Output of a DFT surrogate for known or invented materials (not calculations):

Q: What does ML-r2SCAN meta-GGA give for Mg4Zn3Ga intermetallic [R-3m]?
A: The SOC-corrected formation energy is -0.10 eV per atom.

Q: What does ML-r2SCAN+rVV10 give for Rb2CeTl2Te8 [C2]?
A: The SOC-corrected formation energy is -0.74 eV per atom.

Q: What does ML-r2SCAN meta-GGA give for the titanium silicide Ti8Si [Cmmm]?
A: The SOC-corrected formation energy is -0.19 eV per atom.

Task: estimate the ML-r2SCAN+U+rVV10 result for ZnRe2O8 [P-1].
Answer: SOC-corrected formation energy -1.72 eV per atom